Surrogate-model predictions for possibly hypothetical materials (not calculations):

ML-r²SCAN+rVV10 gives the C$_8$H$_{10}$N$_2$O$_4$ (1 -2 0) surface (P-1, no. 2) a surface energy per unit area of 0.19 J m⁻².
ML-r²SCAN gives the Ru$_4$CuBe$_3$ (1 0 2) surface (P4/mmm, no. 123) a surface energy per unit area of 2.47 J m⁻².
ML-HSE predicts that Ca$_3$GaFeO$_6$ (R-3c, no. 167) has an ε$_∞$ of 3.91.
ML-r²SCAN+rVV10 with HSE06 band edges gives AgGaS$_2$(101) (I-42d) with a LaTaO$_4$(100) (P2$_1$/c) overlayer, lattice match 2 a valence band step from the substrate to the film of -1.99 eV.
ML-r²SCAN+rVV10 with HSE06 band edges predicts that an Os(0001) coating on scheelite-structured BaWO$_4$(001) has a barrier height Φ$_{Bn}$ of 2.21 eV.
ML-r²SCAN+rVV10 predicts that amorphous Hf–Sn–B–Nb–O (13.7 at.% Hf, 11.6 at.% Sn, 7.2 at.% B, 1.7 at.% Nb and 65.8 at.% O) (remark: a learned potential made the glass) has an elastic modulus of 119 GPa.
ML-r²SCAN+rVV10 predicts that Pd(100) (Fm-3m) with a Sb$_2$S$_3$(100) (Pnma) overlayer (remark: this method failed a lab check) has a work of separation (WoS) of 2.14 J m⁻².
ML-r²SCAN+rVV10 predicts that Zn3Cu8Ge3Ir2 (Pnma) has a G-modulus of 52 GPa.
ML-r²SCAN+rVV10 gives amorphous La50Ba33Si17 oxide (remark: a learned potential made the glass) an elastic modulus of 58 GPa.
ML-HSE predicts that SnMoF$_5$ (P2$_1$/c, no. 14) has an estimated bandgap of 3.74 eV.
ML-HSE06 with spin–orbit coupling predicts that the Al$_{0.6875}$In$_{0.3125}$As–In$_{0.75}$Al$_{0.125}$Ga$_{0.125}$As$_{0.0625}$P$_{0.9375}$ heterointerface on ZnS$_{0.375}$Te$_{0.625}$(110) (remark: this method failed a lab check) has a valence band step from the second layer to the first layer of 0.14 eV.
ML-r²SCAN predicts that the K$_2$AgPu$_3$O$_{12}$ (1 1 0) surface (C2/m, no. 12) has an ionization potential of 5.80 eV.
ML-HSE gives H$_{\mathrm{i}}$ in cooperite (PtS) (remark: further charges may be stable) a (+/0) donor level above the valence band of 1.62 eV.
ML-r²SCAN+U predicts that Li2ZnGe3O8 (P4332) has an average electron effective mass of 0.38 m_0.
ML-r²SCAN predicts that FeTaSi glass (atomic ratio Fe:Ta:Si = 85:8:7) (remark: a learned potential made the glass) has a mass density of 8.55 g/cm3.
ML-r²SCAN predicts that Ba4RhO (Cmcm) has a bulk modulus B of 15.7 GPa.
ML-HSEsol predicts that BaMn2O(PO4)2 (Pnma) has a static relative permittivity of 8.9.
ML-r²SCAN+rVV10 with HSE06 band edges gives Al(111) (Fm-3m) on a CuGaS$_2$(103) (I-42d) substrate, lattice match 2 (remark: this method failed a lab check) a barrier height Φ$_{Bn}$ of 1.12 eV.
ML-HSE06 with spin–orbit coupling predicts that the GaSb–MgSe heterointerface on AlAs$_{0.375}$Sb$_{0.625}$(001) (remark: this method failed a lab check) has a conduction band step from the first layer to the second layer of 0.17 eV.
ML-r²SCAN with HSE06's shift predicts that amorphous Bi–B–Na–Zr–O (21.5 at.% Bi, 8.4 at.% B, 7.6 at.% Na, 4.6 at.% Zr and 57.9 at.% O) (remark: a learned potential made the glass; this method failed a lab check) has an estimated E$_{Tauc}$ of 3.44 eV.
ML-r²SCAN+rVV10 gives TiO$_2$(0001) (P-3m1) with a CdCN$_2$(11-20) (R-3m) overlayer (remark: this method failed a lab check) a work of separation (WoS) of 0.40 J m⁻².
ML-HSE predicts that Sc$_4$Ti$_2$AsS$_4$ (Immm, no. 71) has an estimated bandgap of 0.00 eV.
ML-r²SCAN gives Tm$_3$O$_3$(VO$_4$) (P2$_1$/c, no. 14) (temperature: 300) an isotropic average of the lattice thermal conductivity tensor at 300 K without isotopic disorder (phonon Boltzmann equation, r2SCAN meta-GGA) of 2.24 W m-1 K-1.
ML-r²SCAN predicts that the FeBe$_{12}$ (1 1 2) surface (I4/mmm, no. 139) has a surface energy per unit area of 2.15 J m⁻².